Rough figures, taken from calculations and perturbed at random

formula, symmetry, case, theory, remark, result
4H-SiC, P63mc, O on C's site next to a vacancy of C, approximate HSE06, -, E_bind (energy cost of separating the pair) for EF at the CBM 2.04 eV
sapphire (alumina), -, Al vacancy paired with H at an interstitial site, approximate HSE06, the host may rearrange around v_Al–H_i(-4); v_Al–H_i(-4) may not be converged; v_Al can rearrange into a lower defect, E_bind (energy cost of separating the pair) for V_Al^{-3} + H_i^{-1} ⇌ (V_Al-H_i)^{-4} -0.76 eV
alpha-gallium nitride, -, Al at the Ga position paired with Fe at the Ga position, approximate HSE06, -, E_bind (energy cost of separating the pair) for EF at the CBM 0.17 eV
ordered Hf0.5Zr0.5O2, "Pc, No. 7", "F at the O position paired with Si at the Hf position, alloy in an ordered configuration", approximate HSE06, some electrons of F_O–Si_Hf(-3) may be the host's own; some electrons of Si_Hf(-2) may be the host's own, E_bind (energy cost of separating the pair) for F_O^{-1} + Si_Hf^{-2} ⇌ (F_O-Si_Hf)^{-3} 0.49 eV
monoclinic zirconia, -, Ga at the Zr position paired with Ge at the Zr position, approximate HSE06, the host may rearrange around Ga_Zr–Ge_Zr(+2); the host may rearrange around Ga_Zr(+1), E_bind (energy cost of separating the pair) for Ga_Zr^{+1} + Ge_Zr^{+1} ⇌ (Ga_Zr-Ge_Zr)^{+2} 0.9 eV
monoclinic gallium oxide, -, F at the O position paired with Zn at the Ga position, approximate HSE06, -, E_bind (energy cost of separating the pair) for neutral defects 4.05 eV
2H-molybdenum disulfide, "P6_3/mmc, No. 194", P at the S position paired with the Mo vacancy, approximate HSE06, P_S–v_Mo(-1) can rearrange into a lower defect; P_S–v_Mo can rearrange into a lower defect, E_bind (energy cost of separating the pair) for EF at midgap 1.14 eV
diamond-cubic germanium, -, As–vacancy pair (E center), approximate HSE06, -, E_bind (energy cost of separating the pair) for As_Ge^{+1} + V_Ge^{-3} ⇌ (As_Ge-V_Ge)^{-2} 1.33 eV